# A fitted model's guesses for possibly hypothetical materials

According to ML-r2SCAN+U, Ag10MnO6 [Pnma] has a predicted bandgap of 0.3 eV.